Estimates for ideal, clean interfaces

[ML-r2SCAN+rVV10] Ir2Si(001)/ThNi2(10-11) junction: work of interfacial separation = 4.09 J/m^2
[ML-r2SCAN+rVV10] ZrGe(001)/La2O2Te(101) junction (remark: this method failed a lab check: work of separation): work of interfacial separation = 1 J/m^2
[ML-r2SCAN+rVV10] TiPtGe(110)/CsF(110) junction: work of interfacial separation = 1.54 J/m^2
[ML-r2SCAN+rVV10] PdSi(011)/RuAl(111) junction: work of interfacial separation = 5.04 J/m^2
[ML-r2SCAN+rVV10] Ti2AlC(0001)/Ir2Si(100) junction: work of interfacial separation = 5.47 J/m^2
[ML-r2SCAN+rVV10] LaPd3(100)/MgO(100) junction (remark: this method failed a lab check: work of separation): work of interfacial separation = 1.26 J/m^2
[ML-r2SCAN+rVV10] Cmcm Pd3Te2(010) on Im-3m V(100): work of interfacial separation = 3.76 J/m^2
[ML-r2SCAN+rVV10] SrHCl(001)/AgLaOS(001) junction: work of interfacial separation = 0.51 J/m^2
[ML-r2SCAN+rVV10] PtSe2(0001)/BaTiF6(11-20) junction (remark: this method failed a lab check: work of separation): work of interfacial separation = 0.22 J/m^2
[ML-r2SCAN+rVV10] Fd-3m SrPd2(111) on P63/mmc Ho(0001): work of interfacial separation = 2.6 J/m^2
[ML-r2SCAN+rVV10] Cu3Au(110)/Bi2TeO6(010) junction (remark: this method failed a lab check: work of separation): work of interfacial separation = 1.62 J/m^2
[ML-r2SCAN+rVV10] Cd(0001)/Na2S5(110) junction (remark: this method failed a lab check: work of separation): work of interfacial separation = 0.37 J/m^2
[ML-r2SCAN+rVV10] YNi2(110)/MgAu(110) junction: work of interfacial separation = 2.61 J/m^2
[ML-r2SCAN+rVV10] Fddd TiSi2(010) on P6/mmm HfB2(10-11): work of interfacial separation = 3.37 J/m^2
[ML-r2SCAN+rVV10] NaScO2(10-14)/MgSe2(110) junction: work of interfacial separation = 0.67 J/m^2
[ML-r2SCAN+rVV10] Ti5Si3(10−10) covered by Be(0001) (remark: this method has passed no lab check, and failed one on pairs that react): work of separation (WoS) = 3.15 J/m^2
[ML-r2SCAN+rVV10] Pnma SrY2O4(001) on P-3m1 La2O3(0001): work of interfacial separation = 1.2 J/m^2
[ML-r2SCAN+rVV10] Y3Ge4(001)/Pd3Te2(110) junction: work of interfacial separation = 2.15 J/m^2
[ML-r2SCAN+rVV10] Te(10-10)/CaH2(011) junction: work of interfacial separation = 0.45 J/m^2
[ML-r2SCAN+rVV10] Ag(100)/Mo2C(101) junction: work of interfacial separation = 2.61 J/m^2
[ML-r2SCAN+rVV10] Sn(100)/Ag(110) junction: work of interfacial separation = 1.6 J/m^2
[ML-r2SCAN+rVV10] Pt3Si(11-1)/ZrRh3(111) junction: work of interfacial separation = 4.43 J/m^2
[ML-r2SCAN+rVV10] LaSb5O12(10-14)/MgTe2(110) junction: work of interfacial separation = 1.36 J/m^2
[ML-r2SCAN+rVV10] Ba2TiSi2O8(100)/B(10-11) junction: work of interfacial separation = 1.64 J/m^2
[ML-r2SCAN+rVV10] CeO2(110)/KF(100) junction: work of interfacial separation = 0.87 J/m^2
[ML-r2SCAN+rVV10] MoB2(10-14)/ScNbO4(11-1) junction (remark: this method failed a lab check: work of separation): work of interfacial separation = 1.47 J/m^2
[ML-r2SCAN+rVV10] MgAl2C2(0001)/Ba3Nb2O8(0001) junction: work of interfacial separation = 0.63 J/m^2
[ML-r2SCAN+rVV10] P-3m1 CaZn2P2(10-11) on P42/mmc PtS(110): work of interfacial separation = 1.44 J/m^2
[ML-r2SCAN+rVV10] P-3m1 Nd2O2Se(01-11) on Fm-3m LiF(100): work of interfacial separation = 0.58 J/m^2
[ML-r2SCAN+rVV10] Ru7B3(0001)/GaP(111)A junction (remark: this method failed a lab check: work of separation): work of interfacial separation = 3.32 J/m^2
[ML-r2SCAN+rVV10] Cr2AlC(0001)/ZnCr2O4(111) junction (remark: this method failed a lab check: work of separation): work of interfacial separation = 2.55 J/m^2
[ML-r2SCAN+rVV10] Zr2Se(100)/Zn3Mo2O9(001) junction (remark: this method failed a lab check: work of separation): work of interfacial separation = 1.47 J/m^2